Rough figures, taken from calculations and perturbed at random

wurtzite AlN, Li occupying one Al site immediately neighbouring B occupying one Al site / approximate HSE06 (remark: the host may rearrange around B_Al–Li_Al(+2); the host may rearrange around B_Al–Li_Al(+1)) / ε(+2/+1) − E_V: 0.68 eV
rutile TiO2, complex of Nb replacing a Ti atom and a vacant Ti site / approximate HSE06 (remark: sensitive to the host's soft mode) / binding energy (positive if they attract) (Nb_Ti(+1) + v_Ti(-4) → Nb_Ti–v_Ti(-3)): 0.4 eV
BeO (space group P63mc), Ni on Be moving with a neighbouring V_Be with charge -2, wurtzite, unpaired electrons: 2 / approximate r2SCAN / migration barrier (within the (0 0 1) plane): 1.61 eV
ZrSiO4 (space group I41/amd), P on Si's site next to P on Si's site / approximate HSE06 (remark: some electrons of P_Si–P_Si(-4) may be the host's own; P_Si–P_Si(-4) may not be converged) / energy of the -2/-4 transition above the valence band top: 5.8 eV
monoclinic ZrO2 (space group P21/c), complex of Hf on the Zr site and Sc substituting for Zr / approximate HSE06 / association energy for Hf_Zr(0) + Sc_Zr(-1) → Hf_Zr–Sc_Zr(-1): -0.01 eV
diamond cubic Si, In in place of one Si atom next to a Si vacancy / approximate HSE06 / fixed-charge binding energy for In_Si(-1) + v_Si(+1) → In_Si–v_Si(0): 2.19 eV
SiC (space group P63mc), W migration by the interstitial mechanism, 4H, charge 0 / approximate HSE06 / migration energy (within the (0 0 1) plane): 3.45 eV
HfO2, Cu on interstitial sites carrying total charge +1, polar orthorhombic / approximate r2SCAN / activation energy for migration (along [0 0 1]): 0.99 eV
cubic BN, first-neighbour pair formed by a vacancy on the N sublattice and Be occupying one B site / approximate HSE06 (remark: v_N can rearrange into a lower defect) / energy lowering upon pairing, Be_B(-1) + v_N(+1) → Be_B–v_N(0): 1.75 eV
zinc-blende ZnS, one Na atom in place of a host Zn atom adjacent to the S vacancy / approximate HSE06 / transition level below conduction band (+1/-1): 1.44 eV
Sc2O3 (space group Ia-3), Al migration by the interstitial mechanism, bixbyite, charge +3 / approximate r2SCAN / migration barrier (in all three dimensions): 1.54 eV
hexagonal GaN, As on N's site next to Li on Ga's site / approximate HSE06 (remark: As_N–Li_Ga can rearrange into a lower defect) / binding energy for As_N(+1) + Li_Ga(0) → As_N–Li_Ga(+1): 3.09 eV
α-quartz SiO2 (space group P3221), empty Si lattice site adjacent to Ge occupying one Si site / approximate HSE06 (remark: Ge_Si–v_Si(-4) has rearranged away from the named sites; Ge_Si–v_Si(-4) may not be converged; Ge_Si–v_Si can rearrange into a lower defect; v_Si(-4) may not be converged) / energy lowering upon pairing, Ge_Si(0) + v_Si(-4) → Ge_Si–v_Si(-4): 1.05 eV
HfZrO4 (space group Pc), N substituting for O next to a W_Hf substitution, an ordered alloy / approximate HSE06 (remark: a level of N_O–W_Hf may be missing) / +1/0 thermodynamic level (from VBM): 4 eV
rutile SnO2, Ga on Sn's site next to In on Sn's site / approximate HSE06 / complex binding energy for total charge -2: -0.9 eV
crystalline InGaZnO4, with Ga and Zn ordered in rows, Li at a Zn site next to a F_i interstitial / approximate HSE06 (remark: Li_Zn–F_i(0) can rearrange into a lower defect; Li_Zn–F_i can rearrange into a lower defect) / position of the +1/0 level above the VBM: 0.35 eV
rhombohedral LaAlO3, N at an O site paired with a vacant Al site / approximate HSE06 / energy gain upon N_O(0) + v_Al(-3) → N_O–v_Al(-3): -0.36 eV
zinc-blende InP, nearest-neighbor pair of a missing P atom and Zn at an In site / approximate HSE06 / binding energy (positive if they attract) (between neutral defects): 1.93 eV
Ru (space group P63/mmc), migration of interstitial O, hcp / approximate r2SCAN / diffusion barrier (along [0 0 1]): 1.24 eV
litharge-type SnO, K_Sn-Na_Sn complex / approximate HSE06 / binding energy at E_F = the conduction band's bottom: 0.27 eV
zinc-blende SiGe (space group F-43m), complex of substitutional C on the Si sublattice and Ga in place of one Si atom, an ordered alloy / approximate HSE06 (remark: C_Si–Ga_Si(-1) can rearrange into a lower defect; C_Si(0) can rearrange into a lower defect) / binding energy (positive if they attract) (C_Si(0) + Ga_Si(-1) → C_Si–Ga_Si(-1)): -0.1 eV
α-Al2O3, Ge on the Al site beside C at an O site / approximate HSE06 (remark: C_O–Ge_Al(-3) has rearranged away from the named sites) / binding energy (positive if they attract) (C_O(-2) + Ge_Al(-1) → C_O–Ge_Al(-3)): 0.46 eV
β-Ga2O3, S_O substitution next to Ti on the Ga site / approximate HSE06 (remark: S_O–Ti_Ga(+5) may not be converged; S_O(+4) may not be converged; the host may rearrange around S_O(+4)) / binding energy (positive if they attract) (S_O(+4) + Ti_Ga(+1) → S_O–Ti_Ga(+5)): -0.84 eV
quartz-type GeO2, V_O defect in the first coordination shell of a single H interstitial / approximate HSE06 / defect-pair binding energy for v_O(0) + H_i(+1) → v_O–H_i(+1): 0.03 eV
hafnon, HfSiO4, one P atom in place of a host Si atom in the first coordination shell of P occupying one Si site / approximate HSE06 / (0/-2) level measured from the valence band maximum: 5.31 eV
zinc-blende GaP, Sc substituting Ga and migrating via a Ga vacancy carrying total charge -3 / approximate r2SCAN / kinetic barrier to long-range diffusion (in all three dimensions): 1.91 eV
ZnO (space group P63mc), Mg migration by the interstitial mechanism, wurtzite, charge +2 / approximate r2SCAN / diffusion barrier (within the (0 0 1) plane): 0.77 eV
2H-MoS2 (space group P63/mmc), molybdenum vacancy / approximate HSE06 / thermodynamic charge transition level (-1/-2) from the valence band: 0.97 eV
sphalerite ZnTe, one Cl atom in place of a host Te atom and a single Cl atom replacing Te side by side / approximate HSE06 (remark: the host may rearrange around Cl_Te–Cl_Te(-2); the host may rearrange around Cl_Te(-1)) / fixed-charge binding energy for Cl_Te(-1) + Cl_Te(-1) → Cl_Te–Cl_Te(-2): 0.09 eV
C (space group Fd-3m), As_C-P_C complex / approximate HSE06 (remark: As_C–P_C(0) has rearranged away from the named sites; the host may rearrange around As_C–P_C(0); As_C–P_C(-1) has rearranged away from the named sites; the host may rearrange around As_C–P_C(-1)) / 0/-1 thermodynamic level (from VBM): 3.81 eV
β-Si3N4 (space group P63/m), substitutional C on the Si site directly beside the V_Si defect / approximate HSE06 (remark: the host may rearrange around C_Si–v_Si(-2); C_Si–v_Si(-4) may not be converged; C_Si–v_Si can rearrange into a lower defect) / location of ε(-2/-4) above the valence band edge: 3.73 eV